Predictions of a model fitted to DFT for materials that may not exist.

A dilute Ga solute in Pt (Fm-3m) was studied in ML-r2SCAN, where its ΔH_sol (elemental solute reference) equals -1.8 eV.